These calculated values have been blurred a little, so none is exact

approximate HSE06 predicts that germanium on the silicon site beside boron substituting for silicon in alpha-quartz SiO2 has a 0/-1 charge-state transition energy above the VBM of 1.62 eV. approximate HSE06 gives the 1NN complex of a single Ti atom replacing Zr with Mg at a site normally held by Zr in monoclinic ZrO2 (remark: the host may rearrange around Mg_Zr–Ti_Zr(+2); the host may rearrange around Mg_Zr(+1)) a stabilization energy of the pair in Mg_Zr(+1) + Ti_Zr(+1) → Mg_Zr–Ti_Zr(+2) of 0.01 eV. approximate HSE06 gives H at an interstitial site in the first coordination shell of the C_Si substitutional defect in 3C-SiC a complex binding energy for total charge 0 of 2.19 eV. approximate HSE06 gives Zr on the Hf sublattice paired with a single Mg atom replacing Hf at nearest-neighbour distance in HfO2 (space group Pca21) (remark: the host may rearrange around Mg_Hf–Zr_Hf(+1); the host may rearrange around Mg_Hf(+1)) an energy lowering upon pairing, Mg_Hf(+1) + Zr_Hf(0) → Mg_Hf–Zr_Hf(+1) of 0.37 eV. approximate r2SCAN predicts that He interstitial in charge state 0 in bixbyite Y2O3 has a hopping barrier for long-range diffusion (in all three dimensions) of 1.11 eV. approximate HSE06 gives the Ca-on-Al substitution and Ge on the Al sublattice side by side in α-Al2O3 a location of ε(+2/+1) above the valence band edge of 0.54 eV. approximate HSE06 predicts that a complex of beryllium on the gallium site and chlorine at an oxygen site in β-Ga2O3 has a +1/0 level relative to the VBM of 0.64 eV. approximate r2SCAN predicts that Co_Ir + V_Ir complex in Ir (fcc) has a migration barrier (in all three dimensions) of 2.3 eV. approximate HSE06 gives the nearest-neighbour pair of Al substituting for Si and Al on the Si sublattice in diamond cubic Si a -1/-2 transition level relative to the CBM (downward) of -0.79 eV. approximate r2SCAN predicts that the interstitial Co atom, q = +2 in GaN (space group P63mc) (wurtzite, unpaired electrons: 3) has a migration enthalpy (within the (0 0 1) plane) of 1.11 eV. approximate HSE06 gives the first-neighbour pair formed by a single Al atom replacing In and the Ga-on-In substitution in bixbyite In2O3 (space group Ia-3) a binding energy (positive if they attract) (Fermi level at mid-gap) of 0.02 eV. approximate HSE06 gives interstitial H directly beside a single N vacancy in beta-Si3N4 (space group P63/m) a binding energy (positive if they attract) (v_N(-1) + H_i(-1) → v_N–H_i(-2)) of 1.01 eV. approximate HSE06 predicts that the Be_C substitutional defect as a nearest neighbour of Be on the C sublattice in diamond has a defect-pair binding energy for Be_C(0) + Be_C(0) → Be_C–Be_C(0) of 2.95 eV. approximate HSE06 gives a complex of an Al_Zn substitution and Sn replacing a Ga atom in InGaZnO4 (space group P2/m) (an ordered alloy) a reaction energy gain for Al_Zn(+1) + Sn_Ga(+1) → Al_Zn–Sn_Ga(+2) of -0.18 eV. approximate HSE06 gives Ti on Al's site next to Zn on Al's site in wurtzite AlN a +1/0 level relative to the VBM of -0.04 eV.